Predictions of a model fitted to DFT for materials that may not exist.

BaFeSi5O2N7 (space group P1); ML-DFT-r2SCAN; absolute value of the hydrostatic piezoelectric charge coefficient 3.26 pC/N
C2H10N2O8P2Zn2 (space group C2/c, monoclinic); ML-r²SCAN + SOC; spin-splitting parameter α of the valence band 0.0000 eV Å
Au2Sr5O8 (space group I4/mmm, tetragonal), at T = 300 K; ML-DFT-r2SCAN; c-axis lattice thermal conductivity 4.3 W/(m·K)
InGa2Ni4 (space group I4/mmm, tetragonal); ML-DFT-r2SCAN; E_coh 4.01 eV per atom